About these data: all values are estimated by a machine-learned model of the named method and are neither calculated nor measured. Some random noise has been added.

The entry for a single molybdenum interstitial at the PdGe/Si(001) interface (remark: an idealized interface) records the ML-predicted DFT-r2SCAN interface segregation energy as about -2.1 eV.
Estimated separation energy per unit area (after relaxation, impurity kept on the side that minimizes the energy) for the Cd(0001)/MoSi2(110) stack with 0.86 ML of phosphorus between the layers (remark: this method has passed no lab check, and failed one on pairs that react) (ML-predicted r2SCAN+rVV10): about 0.7 J m-2.
Density functional theory with ML-predicted DFT-HSE06 puts the neutral-state binding energy for the nearest-neighbour pair of an extra lithium atom on the monolayer and an added lithium atom on top of the layer in ML WSe2 at about 0.8 eV.
Estimated interface segregation energy (referenced to the dopant inside the semiconductor, negative if the best interface site attracts it) for the chromium interstitial at the interface that SiGe(001) forms with a-ScTaO4 (remark: an idealized interface; a learned potential made the glass) (ML-predicted DFT-r2SCAN): about -1.8 eV.
Note that the ML-predicted DFT-HSE06 sequential binding energy (energy with which the preformed neutral cluster holds one further neutral interstitial) for an interstitial manganese atom bound to a vacancy with one Se on neighbouring lattice sites in α-Ge is 3.5 eV.
For Sn on Si's site next to interstitial N in zinc-blende SiGe (F-43m, an ordered alloy), the binding energy E_b (positive means attraction) for neutral defects expected from ML-predicted DFT-HSE06 is 0.2 eV.
The pairing energy (neutral defects, isolated defects minus complex) that ML-predicted DFT-HSE06 assigns to F_Ge-Zr_i in zinc-blende SiGe (ordered mixed crystal) is 2.7 eV.
For reference, the ML-predicted r2SCAN+rVV10 interfacial work of separation for the Ru(0001)/PdCoO2(01-12) interface after the addition of 1.0e15 carbon atoms per square centimetre (remark: this method has passed no lab check, and failed one on pairs that react) is 2.98 J m-2.
For a system consisting of Au(111) on Ta3N5(011) with 7.1 chlorine atoms per square nanometre where the two meet (remark: this method failed its lab check), the ML-predicted r2SCAN+rVV10 separation energy per unit area (after relaxation, impurity kept on the side that minimizes the energy) is 1.04 J m-2.
Result for a complex of germanium incorporated on the silicon sublattice and an interstitial silver atom in Si2N2O (Cmc21, no. 36), ML-predicted DFT-HSE06 level, binding energy Eb (isolated defects minus complex) for neutral defects: 0.7 eV.
Evaluating the relaxed adhesion energy (work per area to split the interface, minimized over which surface keeps the impurity) for the W(110)/ThO2(111) stack with magnesium at an areal density of 6.5 nm^-2 between the layers (remark: this method failed a lab check: a work of adhesion's change between two substrates) with ML-predicted r2SCAN+rVV10 gives 1.4 J m-2.
We consider boron on the Si sublattice located at the Si3Ge(001)/a-Ta0.8B0.2O2.3 boundary (remark: an idealized interface; a learned potential made the glass), for which the ML-predicted DFT-r2SCAN interface segregation energy is -0.07 eV.
The predicted segregation energy per atom (most stable interface position minus a position inside the semiconductor) for germanium at a site normally held by Si at the plane of contact between GdSi2 and Si(001) (remark: an idealized interface), using ML-predicted DFT-r2SCAN, is about -0.11 eV.
Density functional theory with ML-predicted DFT-HSE06 puts the E<sub>b</sub> (neutral defects, positive if bound) for interstitial Co next to interstitial Hf in diamond-cubic Ge (Fd-3m) at about 1.4 eV.
The table lists the ML-predicted DFT-HSE06 incremental binding energy (separate cluster and interstitial minus the combined complex, all neutral) for an extra chromium atom between lattice sites added to the C2V complex in α-Ge as 4.6 eV.
